Rough figures, taken from calculations and perturbed at random

Task: estimate the approximate HSE06 result for C on O's site next to La on Hf's site in polar orthorhombic HfO2.
Answer: ε(+1/0) measured down from the conduction band edge 2.86 eV